Surrogate-model predictions for known or invented materials:

We ran ML-r2SCAN+rVV10 on antifluorite-structured Li$_{2}$O(111) with a Ga(010) overlayer (remark: this method failed a lab check) and found that its separation work is 0.38 J/m^2.

When CrB-structured TaB(111) with a CoAl(110) overlayer is calculated with ML-r2SCAN+rVV10 (remark: this method failed a lab check), the separation work is 4.26 J/m^2.

When berlinite-structured GaPO$_{4}$(01−12) with a K(110) overlayer is calculated with ML-r2SCAN+rVV10 (remark: this method failed a lab check), the separation work is 1.24 J/m^2.

When TiN(001) on RuB2(210) (ruthenium diboride structure) is calculated with ML-r2SCAN+rVV10 (remark: this method failed a lab check), the separation work is 2.09 J/m^2.

We ran ML-r2SCAN+rVV10 on monazite-structured LaPO$_{4}$(010) with an Ag(001) overlayer (remark: this method failed a lab check) and found that its separation work is 0.51 J/m^2.

When B-ended rhenium diboride-structured ReB$_{2}$(0001) with a Cr(110) overlayer is calculated with ML-r2SCAN+rVV10 (remark: this method failed a lab check), the separation work is 4.34 J/m^2.

When Al-ended 211 MAX-structured Nb$_{2}$AlC(0001) with a CuAu(101) overlayer is calculated with ML-r2SCAN+rVV10 (remark: this method failed a lab check), the separation work is 3.26 J/m^2.

When scheelite-structured HfGeO$_{4}$(112) with a Fe(110) overlayer is calculated with ML-r2SCAN+rVV10 (remark: this method failed a lab check), the separation work is 2.30 J/m^2.